Machine-learning estimates, not calculations

Calculations on MoP(0001) (P-6m2) on Pd3B(001) (Pnma) with ML-predicted r2SCAN+rVV10 yield a work of separation W_sep of 4 J/m².
With ML-predicted r2SCAN+rVV10, we obtain for MgCl2(0001) (P-3m1) on Sc2S3(001) (Fddd) a work of separation W_sep of 0.2 J/m².
Calculations on YPt2(100) (Fd-3m) on PtGe(001) (Pnma) with ML-predicted r2SCAN+rVV10 yield a work of separation W_sep of 2.9 J/m².
Calculations on R-3c Fe2O3(01-12) on Pna21 CdP2(010) with ML-predicted r2SCAN+rVV10 yield a work of separation W_sep of 0.7 J/m².